These calculated values have been blurred a little, so none is exact

Task: estimate the approximate HSE06 result for the Mg_Hf-Si_Hf pair in polar orthorhombic HfO2 [Pca21] (remark: the host may rearrange around Mg_Hf–Si_Hf(0)).
Answer: E_C − ε(0/-2) 3.64 eV

Q: What does approximate HSE06 give for the nearest-neighbour pair of Ca substituting for Ga and Mg substituting for Ga in wurtzite GaN [P63mc] (remark: the host may rearrange around Ca_Ga–Mg_Ga(+1))?
A: The binding energy evaluated at the valence band's top is 0.3 eV.

Q: What does approximate HSE06 give for the nearest-neighbour configuration of F at a site normally held by O and an interstitial H atom in wurtzite BeO [P63mc]?
A: The binding energy (attraction positive) for F_O(+1) + H_i(+1) → F_O–H_i(+2) is -0.52 eV.

Q: What does approximate HSE06 give for Ga on Al's site next to N on O's site in α-Al2O3 [R-3c]?
A: The binding energy in the neutral charge state is 0.39 eV.

Q: What does approximate HSE06 give for gallium replacing an arsenic atom beside beryllium on the gallium site in ZB GaAs?
A: The binding energy (positive if they attract) (Be_Ga(-1) + Ga_As(0) → Be_Ga–Ga_As(-1)) is 0.58 eV.

Task: estimate the approximate HSE06 result for Sc on Si's site next to interstitial C in 4H-SiC.
Answer: pair binding energy (Sc_Si(-1) + C_i(-1) → Sc_Si–C_i(-2)) 0.13 eV

Task: estimate the approximate HSE06 result for a F_O substitution beside an Al atom occupying a Sc site in cubic Sc2O3.
Answer: +1/0 charge-state transition energy above the VBM 5.46 eV

Q: What does approximate HSE06 give for the Al_Zr substitutional defect adjacent to the O vacancy in HfZrO4 [Pc] (an ordered alloy)?
A: The energy of the +1/0 transition above the valence band top is 4.08 eV.

Q: What does approximate r2SCAN give for interstitial vanadium diffusion in ordered zinc-blende Si0.5Ge0.5 (neutral, unpaired electrons: 1) (remark: If the spin changes on the way, to 5 unpaired electrons, the barrier in r2SCAN could be as low as 0.89 eV; If the spin changes on the way, to 5 unpaired electrons, the barrier in HSE06 could be as low as 0.68 eV; If the spin changes on the way, to 3 unpaired electrons, the barrier in r2SCAN could be as low as 1.07 eV; If the spin changes on the way, to 3 unpaired electrons, the barrier in HSE06 could be as low as 0.86 eV)?
A: The migration barrier for 3D diffusion is 1.84 eV.

Task: estimate the approximate HSE06 result for Au in place of one Si atom next to interstitial O in diamond cubic Si [Fd-3m].
Answer: ε(+1/0) above the valence band maximum 0.19 eV

Task: estimate the approximate HSE06 result for one C atom in place of a host N atom as a nearest neighbour of substitutional S on the N site in wurtzite AlN [P63mc].
Answer: +1/0 transition level relative to the CBM (downward) 4.07 eV

Task: estimate the approximate HSE06 result for Zr replacing a Si atom next to an O_i interstitial in alpha-quartz SiO2 [P3221].
Answer: 0/-1 level relative to the VBM 3.73 eV

Q: What does approximate r2SCAN give for S atom at an interstitial site in the -2 charge state in BN (hexagonal)?
A: The hopping barrier for long-range diffusion (within the (0 0 1) plane) is 1.02 eV.

Task: estimate the approximate r2SCAN result for Br interstitial carrying total charge -1 in Ga2O3 [C2/m] (β-phase) (remark: In r2SCAN a form with the displaced host atom further from the guest, or the host further rearranged, lies up to 0.2 eV below the lowest compact form).
Answer: migration energy (along [0 1 0]) 0.49 eV

Q: What does approximate HSE06 give for the N_C-C_i complex in diamond?
A: The complex binding energy for total charge -1 is 6.07 eV.

Q: What does approximate HSE06 give for substitutional nitrogen on the oxygen sublattice paired with nitrogen replacing an oxygen atom in hexagonal La2O3 (remark: the host may rearrange around N_O(+2); a level of N_O–N_O may be missing)?
A: The fixed-charge binding energy for N_O(0) + N_O(+2) → N_O–N_O(+2) is 3.5 eV.